Rough figures, taken from calculations and perturbed at random.

Result for Tl in place of Ge or Si at the interface of Si0.75Ge0.25 on Si(001) (1.69×10¹⁴ per cm²) (remark: the alloy is an ordered stand-in), approximate HSE level, ΔE_seg (bulk Si → interface): -0.18 eV.
With approximate r²SCAN+rVV10 with HSE06 band edges, the CBO (NiWO4 − ZrO2) for monoclinic NiWO4 (120) on top of cubic ZrO2 (110) is about -0.95 eV.
The value we adopt for the approximate dielectric-dependent hybrid + SOC VBO (Sr0.5Ca0.5ZrO3 − BaZr0.25Sn0.75O3) of the Sr0.5Ca0.5ZrO3–BaZr0.25Sn0.75O3 heterointerface, (001) orientation, at the in-plane lattice constant of BaZr0.25Sn0.75O3 is about -0.02 eV.
The approximate HSE06 + SOC functional places the CBO (In0.875Al0.125As − Al0.4375Ga0.5625Sb) for Al0.4375Ga0.5625Sb/In0.875Al0.125As on GaSb(001) at about -1.23 eV.
For Ga on Ge's site next to N on O's site in rutile GeO2 (P42/mnm) (remark: Ga_Ge–N_O(+3) has rearranged away from the named sites), approximate r²SCAN gives the (3+/−) charge transition level above the VBM as -0.2 eV.
The approximate r²SCAN result for the vacancy formation energy E_f of Ti-vacancy-assisted migration of Ti-site W in hcp titanium is 1.94 eV.
Approximate HSE06 + SOC predicts the CBO (Al0.75Ga0.25As − AlAs) for the AlAs–Al0.75Ga0.25As heterointerface, (001) orientation, at the in-plane lattice constant of Al0.25Ga0.75As to be about 0.2 eV.
In the case of the Si0.125Ge0.875–In0.125Ga0.875As0.875P0.125 heterointerface, (110) orientation, at the in-plane lattice constant of GaAs (remark: this method failed a lab check: barrier for electrons), the CBO (In0.125Ga0.875As0.875P0.125 − Si0.125Ge0.875) from approximate HSE06 + SOC is about -0.06 eV.
The approximate HSE binding energy of the complex (energy released on pairing) for neutral pair from neutral constituents for a complex of a Ge dopant on a Si site and a C-on-Si antisite defect in 4H-silicon carbide (P63mc, #186) is 0.0 eV.
What does approximate r²SCAN give for the ΔE_seg (bulk Ge → interface) of Ga substituting for Ge or Si at the interface between Si0.5Ge0.5 and the Ge(001) substrate (sheet concentration of 0.78×10¹⁴ atoms/cm²) (remark: the alloy is an ordered stand-in)? about 0.1 eV.
Entry for Mg substituting for Ge or Si at the Si/Si0.75Ge0.25(001) interface (sheet concentration of 1.66×10¹⁴ atoms/cm²) (remark: the alloy is an ordered stand-in): approximate HSE ΔE_seg (bulk Si → interface) = -0.29 eV.
